Machine-learning estimates.

Co4GeLa7Pu3S (space group R-3m) | ML-r²SCAN+rVV10 | reflectance (550 nm): 52.9 %